Calculated results with some random noise added

- polar orthorhombic HfO2, Ti_Hf substitution paired with yttrium in place of one hafnium atom: approximate HSE06 complex binding energy for total charge 0 0.32 eV
- rutile TiO2, interstitially diffusing Cu [+1]: approximate r2SCAN migration energy (along [0 0 1]) 0.24 eV
- alpha-Al2O3 in R-3c, Ge on the Al sublattice next to the O interstitial: approximate HSE06 E(-1/-3) − E_VBM 6.09 eV
- 4H-SiC in P63mc, Ga_Si-Sc_Si complex: approximate HSE06 thermodynamic -1/-2 level above the valence band 1.21 eV
- zinc-blende InP, S in place of one P atom paired with Sn in place of one In atom: approximate HSE06 energy lowering upon pairing, S_P(+1) + Sn_In(+1) + 2 e⁻ → S_P–Sn_In(0) 0.09 eV
- quartz (SiO2) in P3221, nearest-neighbour pair of substitutional As on the Si site and As at a site normally held by Si: approximate HSE06 (remark: the host may rearrange around As_Si–As_Si(0)) binding energy (positive if they attract) (As_Si(-1) + As_Si(+1) → As_Si–As_Si(0)) 2.16 eV
- zinc-blende ZnSe, Cl on Se's site next to a vacancy of Se: approximate HSE06 (remark: the host may rearrange around Cl_Se–v_Se(+1)) depth of the +3/+1 level below the CBM 1.94 eV
- bixbyite In2O3, complex of C on the O site and a N atom occupying an O site: approximate HSE06 (remark: the host may rearrange around C_O(+4)) binding energy (positive if they attract) (C_O(+4) + N_O(-1) → C_O–N_O(+3)) 3.96 eV
- hexagonal La2O3 in P-3m1, F_O-N_O complex: approximate HSE06 (remark: a level of F_O(0) may be missing) E_B (neutral) 2.64 eV
- m-ZrO2, Ca on the Zr sublattice and Nb substituting for Zr side by side: approximate HSE06 charge transition level (-2/-3) below the conduction band minimum 0.48 eV
- cubic BN, nearest-neighbour configuration of Mg substituting for B and the V_N defect: approximate HSE06 ε(+2/+1) − E_V 0.33 eV
- BAs in F-43m, Ni interstitial, q = 0, zinc-blende: approximate HSE06 kinetic barrier to long-range diffusion (in all three dimensions) 0.71 eV
- wurtzite AlN in P63mc, S on N's site next to Ti on Al's site: approximate HSE06 ε(+2/+1) measured down from the conduction band edge 3.13 eV
- wurtzite GaN, substitutional iron on the gallium sublattice next to an extra, interstitial fluorine atom: approximate HSE06 (remark: Fe_Ga–F_i(+1) can rearrange into a lower defect; Fe_Ga–F_i can rearrange into a lower defect) +1/0 level relative to the VBM -0.07 eV
- diamond (C), As_C substitution next to Mg substituting for C: approximate HSE06 binding energy (positive if they attract) (As_C(+1) + Mg_C(0) → As_C–Mg_C(+1)) 2.47 eV
- zinc-blende GaAs, Ga at a site normally held by As next to the H interstitial: approximate HSE06 pair binding energy at total charge 0 1.51 eV
- HfZrO4 in Pc, complex of C on the O site and Ga on the Hf site, an ordered alloy: approximate HSE06 (remark: some electrons of Ga_Hf(-3) may be the host's own; the host may rearrange around Ga_Hf(-3)) binding energy (positive if they attract) (Fermi level at the conduction band's bottom) -0.3 eV
- β-Ga2O3 in C2/m, nearest-neighbour configuration of C occupying one O site and Fe at a site normally held by Ga: approximate HSE06 fixed-charge binding energy for C_O(-1) + Fe_Ga(-1) → C_O–Fe_Ga(-2) -0.21 eV
- Si-I, Pt on Si's site next to interstitial F: approximate HSE06 energy lowering upon pairing, Pt_Si(0) + F_i(+1) → Pt_Si–F_i(+1) 0.66 eV
- zircon, ZrSiO4, vacant O site adjacent to N on the O sublattice: approximate HSE06 binding energy (positive if they attract) (N_O(-1) + v_O(-2) → N_O–v_O(-3)) -0.54 eV
- Y2O3 in Ia-3, migration of interstitial Au, bixbyite, charge +1: approximate r2SCAN hopping barrier for long-range diffusion (in all three dimensions) 0.53 eV
- wurtzite ZnO in P63mc, Ag atom occupying a Zn site next to Na on the Zn site: approximate HSE06 -1/-2 level relative to the VBM 2.33 eV
- hafnon (HfSiO4), single Al atom replacing Si and the La-on-Hf substitution on neighbouring sites: approximate HSE06 (remark: Al_Si–La_Hf can rearrange into a lower defect) charge-neutral pair binding energy 0.21 eV
- zinc-blende ZnTe, Ga_int [+1]: approximate r2SCAN migration energy (in all three dimensions) 1.24 eV
- orthorhombic Si2N2O, P substituting for Si and the C-on-N substitution on neighbouring sites: approximate HSE06 (+1/0) level measured from the valence band maximum 1.03 eV
- cubic Sc2O3, F in place of one O atom next to a vacancy on the O site: approximate HSE06 binding energy (positive if they attract) (between neutral defects) -0.19 eV
- Ta, B_int, bcc: approximate r2SCAN migration enthalpy (in all three dimensions) 1.28 eV
- molybdenite (MoS2) in P63/mmc, nearest-neighbor pair of a sulfur vacancy and tungsten replacing a molybdenum atom: approximate HSE06 0/-1 ionization level above the VBM 0.37 eV